| Formula | Symmetry | Method | Result |
|---|---|---|---|
| Au₃Pt₃In₂ | No. 119 | ML-DFT-r2SCAN | optical absorption per unit volume of a small spherical particle in water between 700 and 1350 nm 5.09 μm²/μm³ |
| Zn₂Ba₂FrF₉ | No. 160 | ML-DFT-r2SCAN | vibrational free energy at 100 K 32.9 meV per atom |